ML estimates for possibly hypothetical materials.

[ML-r2SCAN] Na7LiEu20O32 (C2/m, monoclinic): elastic constant (C13) = 68 GPa
[ML-r2SCAN] NiRh2Pt6 (C2/m): elastic constant (C13) = 181 GPa
[ML-r2SCAN] Y2Pd3FeAl4 (P-3m1, trigonal): elastic constant (C13) = 86 GPa
[ML-r2SCAN+rVV10] TaAuTe4 (Pm, monoclinic): elastic constant (C13) = 17 GPa
[ML-r2SCAN] Hf2TiSi6Ni9 (P21/c, monoclinic): elastic constant (C13) = 138 GPa
[ML-r2SCAN] CaAu2Zn2Ni2 (R-3m, rhombohedral): elastic constant (C13) = 63 GPa
[ML-r2SCAN+rVV10] La2Se2S (Cmc21): elastic constant (C13) = 45 GPa
[ML-r2SCAN] Y2RhIr3Au4 (P-4m2, tetragonal): elastic constant (C13) = 134 GPa
[ML-r2SCAN] CaZnN2 (P-1, triclinic): elastic constant (C13) = 51 GPa
[ML-r2SCAN] KScHBP2O9 (P-1, triclinic): elastic constant (C13) = 35 GPa
[ML-r2SCAN] LaPd4Pt2 (Pnma, orthorhombic): elastic constant (C13) = 120 GPa
[ML-r2SCAN] Y2ScRhAl3Sn2 (Amm2, orthorhombic): elastic constant (C13) = 54 GPa
[ML-r2SCAN] HfV2C (Cmcm): elastic constant (C13) = 131 GPa
[ML-r2SCAN] LaRhNiB2 (I-4m2, tetragonal): elastic constant (C13) = 86 GPa
[ML-r2SCAN] Ta2CrGe3 (R-3m, rhombohedral): elastic constant (C13) = 79 GPa
[ML-r2SCAN] Hf7S12 (P-1): elastic constant (C13) = 34 GPa
[ML-r2SCAN+U] LuCrO3 (Cc): elastic constant (C13) = 129 GPa
[ML-r2SCAN] CeTh2ZrPo4O16 (P1, triclinic): elastic constant (C13) = 64 GPa
[ML-r2SCAN] BaLaAg5Pt5 (Pmmm, orthorhombic): elastic constant (C13) = 88 GPa
[ML-r2SCAN+U and HSE06] Mg2Mo3O8 (P63mc): elastic constant (C13) = 99 GPa
[ML-r2SCAN] Sr4SbAsO (I4mm): elastic constant (C13) = 25 GPa
[ML-r2SCAN] Ca2Pd3Bi2 (C2/m, monoclinic): elastic constant (C13) = 48 GPa
[ML-r2SCAN+rVV10] AlH13C3N8F7 (P-1, triclinic): elastic constant (C13) = 20 GPa
[ML-r2SCAN+rVV10] C4H8AgClO4S2 (P21/c, monoclinic): elastic constant (C13) = 14 GPa